Formula	Space group	Functional	Interband ε2 (0.5 eV)
Zn$_2$InSiAs$_2$Ir$_2$	I4/mmm	ML-r2SCAN	32.2
AgPtPdB	R3m	ML-r2SCAN	31.9
Mn$_3$CrW$_2$	R$\bar{3}$m	ML-r2SCAN	69
In3Ni2IrAl3	Pc	ML-r2SCAN	70